# Predictions of a model fitted to DFT for known or invented materials (not first-principles results)

Q: What does ML-r2SCAN+rVV10 shifted to the HSE06 gap give for monoclinic C4H6Cl2CuN2O2 [Pc]?
A: The reciprocal dispersive power is 27.

Task: estimate the ML-r2SCAN shifted to the HSE06 gap result for AgTa(PO4)2 [C2/m].
Answer: reciprocal dispersive power 33

Q: What does ML-r2SCAN shifted to the HSE06 gap+SOC give for tetragonal ordered Ba0.5Sr0.5Br2 [P4/mmm]?
A: The reciprocal dispersive power is 34.

Task: estimate the ML-r2SCAN shifted to the HSE06 gap result for Rb2NaAl3F12 [R-3m].
Answer: reciprocal dispersive power 126

Task: estimate the ML-r2SCAN+rVV10 shifted to the HSE06 gap result for triclinic C4H6Te2Se2 [P-1].
Answer: reciprocal dispersive power 6.2

Task: estimate the ML-r2SCAN+rVV10 shifted to the HSE06 gap result for triclinic C26H20B2F8N8Pd [P-1].
Answer: reciprocal dispersive power 18

Task: estimate the ML-r2SCAN+U shifted to the HSE06 gap result for Sr2CoTaO6 [C2/m].
Answer: reciprocal dispersive power 23

Q: What does ML-r2SCAN shifted to the HSE06 gap give for monoclinic Ag2Si4O9 [C2/m]?
A: The reciprocal dispersive power is 55.

Q: What does ML-r2SCAN+rVV10 shifted to the HSE06 gap give for triclinic C11H18N4O2S2 [P-1]?
A: The reciprocal dispersive power is 21.

Task: estimate the ML-r2SCAN+rVV10 shifted to the HSE06 gap result for RbKLi2I4 [P2/m].
Answer: reciprocal dispersive power 27

Q: What does ML-r2SCAN+U shifted to the HSE06 gap give for tetragonal Fr3NaCo2F10 [P4/mmm]?
A: The reciprocal dispersive power is 42.

Q: What does ML-r2SCAN+U shifted to the HSE06 gap give for orthorhombic SePuSi2O8 [Pnnm]?
A: The reciprocal dispersive power is 26.

Q: What does ML-r2SCAN+rVV10 shifted to the HSE06 gap give for monoclinic CaH3SBr3 [Pm]?
A: The reciprocal dispersive power is 33.

Q: What does ML-r2SCAN+rVV10 shifted to the HSE06 gap give for monoclinic Sn6H9NO6 [Cc]?
A: The reciprocal dispersive power is 12.

Task: estimate the ML-r2SCAN shifted to the HSE06 gap result for Cs2NaInF6 [Fm-3m].
Answer: reciprocal dispersive power 90

Task: estimate the ML-r2SCAN+U shifted to the HSE06 gap result for Mn3ZnCr8O16 [R32].
Answer: reciprocal dispersive power 25

Q: What does ML-r2SCAN+rVV10 shifted to the HSE06 gap give for triclinic In12H15ClN2O5 [P-1]?
A: The reciprocal dispersive power is 7.

Q: What does ML-r2SCAN+U+rVV10 shifted to the HSE06 gap give for Cs2AgWBr6 [Fm-3m]?
A: The reciprocal dispersive power is 13.

Task: estimate the ML-r2SCAN+rVV10 shifted to the HSE06 gap result for triclinic B13H12Si2O [P-1].
Answer: reciprocal dispersive power 22

Q: What does ML-r2SCAN+rVV10 shifted to the HSE06 gap give for triclinic K4MgCdSiGeSe8 [P-1]?
A: The reciprocal dispersive power is 12.

Task: estimate the ML-r2SCAN+rVV10 shifted to the HSE06 gap result for orthorhombic Tl2CeI6 [I2_12_12_1].
Answer: reciprocal dispersive power 6.0

Q: What does ML-r2SCAN+rVV10 shifted to the HSE06 gap give for C18H13AuOP [P-1]?
A: The reciprocal dispersive power is 17.

Task: estimate the ML-r2SCAN+rVV10 shifted to the HSE06 gap result for Li2RbBiBr6 [R-3].
Answer: reciprocal dispersive power 17

Task: estimate the ML-r2SCAN shifted to the HSE06 gap result for NaTlNiF6 [P42nm].
Answer: reciprocal dispersive power 36

Q: What does ML-r2SCAN+rVV10 shifted to the HSE06 gap give for CH4Li(H2PO4)2 [P21/c]?
A: The reciprocal dispersive power is 86.

Task: estimate the ML-r2SCAN shifted to the HSE06 gap result for tetragonal BaBe2N2 [I4/mcm].
Answer: reciprocal dispersive power 16

Q: What does ML-r2SCAN+rVV10 shifted to the HSE06 gap give for La2H2IBr3 [P3m1]?
A: The reciprocal dispersive power is 23.

Q: What does ML-r2SCAN shifted to the HSE06 gap give for rhombohedral K2RbTlF6 [R-3]?
A: The reciprocal dispersive power is 59.

Q: What does ML-r2SCAN+rVV10 shifted to the HSE06 gap give for triclinic C34H30N4O2 [P-1]?
A: The reciprocal dispersive power is 10.

Task: estimate the ML-r2SCAN+rVV10 shifted to the HSE06 gap result for hexagonal ordered Ba0.25Ca0.75Te [P6_3/mmc].
Answer: reciprocal dispersive power 10

Task: estimate the ML-r2SCAN shifted to the HSE06 gap result for trigonal Tl2Al2Sb2O7 [P-3m1].
Answer: reciprocal dispersive power 21

Q: What does ML-r2SCAN+U shifted to the HSE06 gap give for rhombohedral MnHgF6 [R-3]?
A: The reciprocal dispersive power is 25.